## orthorhombic PuRhB$_4$ (space group Cmmm)
ML-rev-vdW-DF2 results
formation energy from the elements: -0.6 eV atom⁻¹

## tetragonal FePd$_5$Zn$_4$ (space group P4/mmm)
ML-r²SCAN results
bulk resistivity at room temperature: 8 μΩ·cm

## NpS3 (space group P21/m), Np on S's site, in the growth that favours it most
ML-r²SCAN with HSE06 band edges results
remark: further charges may be stable
energy of defect formation with the Fermi level at the gap centre: 2.8 eV

## Al0.75Ga0.25As/Al0.0625Ga0.9375As on InP(001)
ML-HSE06 with spin–orbit coupling results
remark: this method failed a lab check
barrier height for holes going from Al$_{0.75}$Ga$_{0.25}$As to Al$_{0.0625}$Ga$_{0.9375}$As: -0.4 eV

## KTaO3/NaTaO3 on Na0.5Ag0.5SbO3(001)
an ML model of a dielectric-dependent hybrid with spin–orbit coupling results
remark: this method failed a lab check
barrier height for holes going from KTaO$_3$ to NaTaO$_3$: 0.1 eV

## orthorhombic Ca$_3$Mg$_3$Zr$_5$O$_{16}$ (space group Pnma)
ML-r²SCAN results
remark: without LO-TO splitting
highest Γ-point phonon frequency: 774 1/cm

## Ba2LiGe21RhPb3 (space group P3), (10-10) surface
ML-r²SCAN results
ΔE_F* (r2SCAN): -1.6 eV

## chalcopyrite MgSnP$_2$, (110) face
ML-r²SCAN+rVV10 results
ionization energy: 5.7 eV

## SrPd2F8 (space group C2/m)
ML-r²SCAN results
hole eff. mass: 4 m_e

## hexagonal ScCu$_{24}$Al$_7$ (space group P$\bar{6}$)
ML-r²SCAN results
formation energy from the elements: -0.2 eV atom⁻¹

## amorphous Ge25As22Te53
ML-r²SCAN+rVV10 results
remark: a learned potential made the glass
formation energy per atom: 0.1 eV atom⁻¹

## orthorhombic Cu$_2$BaO$_3$ (space group Pmmn)
ML-r²SCAN+U results
bulk modulus K: 85 GPa

## orthorhombic SrCa$_2$F$_7$ (space group Pmc2$_1$)
ML-r²SCAN results
optical dielectric constant: 3.0

## Ga2GeSe (space group I-42d), (110) surface
ML-r²SCAN results
ionization energy: 5.1 eV

## P6$_3$/mmc Zr(10$\bar{1}$0) on top of R$\bar{3}$m Sb$_2$Te$_3$(0001)
ML-r²SCAN+rVV10 with HSE06 band edges results
remark: this method failed a lab check
φ$_{Bn}$: 0.0 eV

## hexagonal Hf$_5$Ca$_3$ (space group P6$_3$/mcm), (10$\bar{1}$0) face
ML-GGA-PBEsol results
work function: 3.0 eV